{"formula": "Li2HgGeSe4", "sg": "I-42m", "xc": "ML-r²SCAN+rVV10 shifted to the HSE06 gap", "onset of direct absorption at 10 per μm [eV]": 2.8}